{"compound": "In0.0625Al0.5Ga0.4375As/Ge interface grown on GaAs(001)", "method": "ML-HSE06 + SOC", "remark": "this method failed a lab check", "valence band offset (In0.0625Al0.5Ga0.4375As relative to Ge) [eV]": -0.86}
{"compound": "GdMnO4", "space_group": "P21/c", "system": "(001) surface, from the bulk band edges", "method": "ML-HSE06", "VBM depth below vacuum [eV]": 7.81}
{"compound": "Dy3Y4Sc2Al13", "space_group": "P3m1", "method": "ML-r2SCAN", "ωp [eV]": 2.94}
{"compound": "AuSb4", "space_group": "P21/c", "method": "ML-PBEsol", "shear modulus μ [GPa]": 21.5}
{"compound": "Fe64Nb21B15 glass (at.%)", "method": "ML-r2SCAN", "remark": "a learned potential made the glass", "mass density ρm [g cm⁻³]": 7.75}
{"compound": "Al7Mg2N7", "space_group": "#166", "system": "aluminum vacancy (Vac_Al) diffusion, ion charge: 3, path: the easiest", "method": "ML-r²SCAN on a learned potential's paths", "E_mig [eV]": 1.73}
{"compound": "Zn0.5625Mg0.4375S0.6875Se0.3125/ZnSe on Zn0.25Cd0.75Se(001)", "method": "ML-HSE06 + SOC", "remark": "this method failed a lab check", "valence band offset (Zn0.5625Mg0.4375S0.6875Se0.3125 relative to ZnSe) [eV]": -0.63}
{"compound": "BiNbSn", "space_group": "#216", "system": "Bi_Sn + Sn_Bi antisite pair, charge: 0", "method": "ML-r2SCAN", "formation energy of a pair of neighbouring anti-site defects [eV]": 0.30}
{"compound": "Al2Ge3Mg3P8", "space_group": "#81", "system": "Si_P", "method": "ML-r²SCAN with HSE06 band edges", "remark": "further charges may be stable", "trap level Et − Ev (0/-) [eV]": 0.82}
{"compound": "Pb0.5Ba0.5SnO3/BaTi0.75Zr0.25O3 interface grown on SrSnO3(001)", "method": "an ML model of a dielectric-dependent hybrid + SOC", "remark": "this method failed a lab check", "conduction band offset (BaZr0.25Ti0.75O3 relative to Ba0.5Pb0.5SnO3) [eV]": 0.30}
{"compound": "As6BN3Nb3Y2", "space_group": "#44", "method": "ML-r2SCAN", "ωp [eV]": 2.65}
{"compound": "Sc2Pt on BeTe(001)", "method": "ML-r2SCAN", "interface energy per unit area [J/m^2]": -0.07}
{"compound": "C16H12N2O5Sr", "space_group": "#160", "method": "ML-r²SCAN+rVV10", "predicted energy band gap [eV]": 3.25}
{"compound": "Cs8MgMn7Cl24", "space_group": "P63/mmc", "method": "ML-r²SCAN+U+rVV10 and HSE06", "total (electronic + ionic) dielectric constant": 7.2}
{"compound": "stannite Ag2S4SiZn", "method": "ML-HSE06", "optical dielectric constant": 5.43}
{"compound": "B2O8RaTi2", "space_group": "#148", "method": "ML-HSE06", "optical dielectric constant": 3.77}